The following values are all machine-learning estimates of the named functional's results, rather than calculations or measurements. Some random noise has been added.

Estimated work of separation (relaxed separated slabs minus the joined interface, per unit area, with the impurity on its preferred side) for the interface between Cu (111) and ZrO2-terminated BaZrO<sub>3</sub> (001) containing 1.1e15 chlorine atoms per square centimetre (remark: not checked against measurements) (ML-estimated r2SCAN): 0.23 J/m2.
The table lists the ML-estimated r2SCAN+rVV10 relaxed work of separation for an interface holding nitrogen at a dose of 8.2e14 cm^-2 between Co (0001) and MoSi<sub>2</sub> (001) (remark: this method has passed no lab check, and failed one on pairs that react) as about 2.4 J/m2.
Checked the ML-estimated r2SCAN+rVV10 work of separation after relaxation for In (101)/NbSi<sub>2</sub> (0001) with fluorine at 10.1 atoms per nm² between film and substrate (remark: this method has passed no lab check, and failed one on pairs that react) and got 1.00 J/m2.
For a film of V (110) on Y<sub>2</sub>O<sub>3</sub> (110) with hydrogen at 10.1 atoms per nm² at the interface (remark: not checked against measurements), the ML-estimated r2SCAN work of separation (relaxed, with the impurity staying on whichever surface gives the lower energy) is 0.9 J/m2.
Here the separation energy per unit area (after relaxation, impurity kept on the side that minimizes the energy) for the In (101)-on-LiF (001) interface carrying 5.4e14 sulfur atoms per square centimetre (remark: this method failed a lab check: a work of adhesion's change between two substrates) is given by ML-estimated r2SCAN+rVV10 as about 0.1 J/m2.
The ML-estimated r2SCAN data give the work of separation (relaxed separated slabs minus the joined interface, per unit area, with the impurity on its preferred side) for the interface between Ru (0001) and LiF (001) containing sulfur at a dose of 9.2e14 cm^-2 (remark: not checked against measurements) as 0.0 J/m2.
